# Learned estimates of DFT results for materials that may not exist (not calculations)

* PrHoTl3OsPt3 [Pbam]: ML-r²SCAN ε″ (interband, 1.5 eV) 26.0